Mg₆HfTl (space group P6̄m2, #187) by ML-DFT (r2SCAN) => cohesive energy 2.25 eV/atom
In₃Ga₈Sn (space group R3m, #160) by ML-DFT (r2SCAN) => cohesive energy 2.63 eV/atom
CsLiZnI₄ (space group P2₁/m, #11) by ML-r²SCAN+rVV10 => cohesive energy 2.59 eV/atom
Sc₄Ti₃Au (space group P4/mmm, #123) by ML-DFT (r2SCAN) => cohesive energy 4.34 eV/atom
ZrMnSi₂ (space group Pbam, #55) by ML-DFT (r2SCAN) => cohesive energy 5.23 eV/atom
Cr₄GaN₃ (space group P6₃/mmc, #194) by ML-DFT (r2SCAN) => cohesive energy 4.48 eV/atom
Ni2BaGe (space group Pmmn) by ML-DFT (r2SCAN) => cohesive energy 4.19 eV/atom
CoInGa₂ (space group Fm3̄m, #225) by ML-DFT (r2SCAN) => cohesive energy 3.11 eV/atom
K6GeMo9Se2O36 (space group P21/c) by ML-DFT (r2SCAN) => cohesive energy 5.16 eV/atom
HgAl₂GeSb₄ (space group I4̄, #82) by ML-DFT (r2SCAN) => cohesive energy 2.80 eV/atom
ordered Zr₁.₅Ti₀.₅Cu (space group P4mm, #99) by ML-DFT (r2SCAN) => cohesive energy 5.03 eV/atom
Sn3As (space group R3m) by ML-DFT (r2SCAN) => cohesive energy 3.13 eV/atom
Zn3CuSnPd4 (space group P4/nbm) by ML-DFT (r2SCAN) => cohesive energy 3.51 eV/atom
TlAg₂InCl₆ (space group R3, #146) by ML-r²SCAN+rVV10 => cohesive energy 2.99 eV/atom
Fe2V2GaN3 (space group P63/mmc) by ML-DFT (r2SCAN) => cohesive energy 5.13 eV/atom
W(NH₃)O₃ (space group P1, #1) by ML-DFT (r2SCAN) => cohesive energy 4.87 eV/atom
Sr2PdIn8 (space group P4/mmm) by ML-DFT (r2SCAN) => cohesive energy 2.87 eV/atom
LaYTe₂S (space group C2, #5) by ML-r²SCAN+rVV10 => cohesive energy 5.30 eV/atom
Pb₂IrO₆ (space group Pnnm, #58) by ML-DFT (r2SCAN) => cohesive energy 4.19 eV/atom
Na₂Pd₃Li₅ (space group Cmc2₁, #36) by ML-DFT (r2SCAN) => cohesive energy 2.52 eV/atom
AuZnRh₄ (space group C2/m, #12) by ML-DFT (r2SCAN) => cohesive energy 4.49 eV/atom
La₈Au₄Ag (space group C2/m, #12) by ML-DFT (r2SCAN) => cohesive energy 4.26 eV/atom
LaIn₄CuPd₂Pt₁₀ (space group I4mm, #107) by ML-DFT (r2SCAN) => cohesive energy 5.16 eV/atom
La6ScTe4C3 (space group R3m) by ML-r²SCAN+rVV10 => cohesive energy 5.69 eV/atom